Approximate values: calculated results with some random noise added.

Method: approximate HSE; property: (2-/1-) thermodynamic transition level above the valence band edge; structure: a vacancy of Ga next to interstitial H in β-Ga2O3 (C2/m) (remark: v_Ga–H_i can rearrange into a lower defect); value: about 1.82 eV.
The approximate HSE value of the (0/1+) thermodynamic transition level below the conduction band edge for Al on Si's site next to Mg on Si's site in 4H-SiC (P63mc) (remark: at or just beyond a band edge in HSE06) is about 3.12 eV.
The ΔE vs. main interface site (replacing Ga, GaN atomic layer 5) for Mg substituting for Al or Ga at the Al0.25Ga0.75N/GaN(0001) interface (2.85×10¹⁴ cm⁻²), according to approximate r²SCAN, is -0.01 eV.
The entry for the amorphous ZrO2/CdRu interface (remark: a learned potential made the glass) records the approximate r²SCAN unrelaxed work of separation as about 0.33 J m⁻².
The impurity energy in bulk germanium relative to bulk silicon that approximate r²SCAN assigns to Cu as an interstitial at the interface of Ge on Si(001) (1.69×10¹⁴ per cm²) (remark: another sort of site lies lower) is about 0.51 eV.
Property: p-SBH; system: a W(100) contact to 1L SnS (remark: the sheet didn't stay whole; this method failed a lab check: a barrier's change between two contacts, against spectra); approximate r²SCAN+rVV10 with HSE06 band edges value: 1.50 eV.
The short answer is that the approximate r²SCAN+rVV10 with HSE06 band edges valence band discontinuity ΔEv (positive if higher in Mg2NF) for the Mg2NF(101)/RuAs2(001) interface is about -1.15 eV.
